Surrogate-model predictions

ML-hybrid DFT (HSE06) gives an O-site vacancy neighboring Cu at an interstitial site in ferroelectric orthorhombic HfO₂ a pairing energy for Fermi level at the conduction band minimum (isolated defects minus complex) of 1.15 eV.
surrogate hybrid DFT (HSE06) predicts that a Cd atom occupying a Si lattice site neighboring a Te atom occupying an O lattice site in low quartz (O₂Si) has a pairing energy for (Cd(Si)-Te(O))• formed from Cd(Si)× + Te(O)• (isolated defects minus complex) of 5.15 eV.
ML-estimated hybrid DFT (HSE06) gives a F atom occupying a Se lattice site neighboring a Si atom occupying a Se lattice site in 2H-Se₂W a pairing energy for (F(Se)-Si(Se))× formed from F(Se)• + Si(Se)′ (isolated defects minus complex) of 0.79 eV.
surrogate hybrid DFT (HSE06) predicts that a B atom occupying a Zr lattice site neighboring a Si atom occupying a Hf lattice site in ordered Hf₀.₅Zr₀.₅O₂ in Pc (compositionally ordered alloy) has a pairing energy for (B(Zr)-Si(Hf))•• formed from B(Zr)• + Si(Hf)• (isolated defects minus complex) of 0.99 eV.
surrogate hybrid DFT (HSE06) gives a Br atom occupying an O lattice site neighboring a S atom occupying an O lattice site in OZn a pairing energy for (Br(O)-S(O))• formed from Br(O)• + S(O)× (isolated defects minus complex) of -0.02 eV.
surrogate hybrid DFT (HSE06) predicts that a Cl atom occupying an O lattice site neighboring a Hf atom occupying an In lattice site in bixbyite In₂O₃ has a pairing energy for (Cl(O)-Hf(In))•• formed from Cl(O)• + Hf(In)• (isolated defects minus complex) of -0.63 eV.
ML-predicted hybrid DFT (HSE06) gives Ag on Al's site next to interstitial C in wurtzite AlN in P63mc a pairing energy for (Ag(Al)-Cᵢ)• formed from Ag(Al)′ + Cᵢ•• (isolated defects minus complex) of 2.6 eV.
ML-estimated hybrid DFT (HSE06) predicts that a Fe atom occupying a Ti lattice site neighboring a Sn atom occupying a Sr lattice site in tetragonal O₃SrTi has a pairing energy for (Fe(Ti)-Sn(Sr))′ formed from Fe(Ti)′ + Sn(Sr)× (isolated defects minus complex) of 0.01 eV.
estimated hybrid DFT (HSE06) predicts that a Fe atom occupying a Ga lattice site neighboring C at an interstitial site in GaN has a pairing energy for Fermi level at the conduction band minimum (isolated defects minus complex) of 0.91 eV.